Task: estimate the ML-r2SCAN result for Co alloyed with V (T = 500 K).
Answer: Gibbs energy of GB segregation -0.19 eV

Q: What does ML-r2SCAN give for Tl in Ti at 550 K?
A: The Gibbs energy of GB segregation is -0.34 eV.

Task: estimate the ML-r2SCAN result for Ti alloyed with Sb (T = 600 K).
Answer: Gibbs energy of GB segregation -0.31 eV

Task: estimate the ML-r2SCAN result for W alloyed with Sn (T = 450 K).
Answer: Gibbs energy of GB segregation -1.55 eV

Q: What does ML-r2SCAN give for Al alloyed with Li (T = 500 K)?
A: The Gibbs energy of GB segregation is -0.22 eV.

Task: estimate the ML-r2SCAN result for Ag alloyed with Li (T = 900 K).
Answer: Gibbs energy of GB segregation -0.08 eV

Q: What does ML-r2SCAN give for H in hcp Co at 650 K?
A: The Gibbs energy of GB segregation is -0.17 eV.

Task: estimate the ML-r2SCAN result for Pt alloyed with C (T = 600 K).
Answer: Gibbs energy of GB segregation -0.35 eV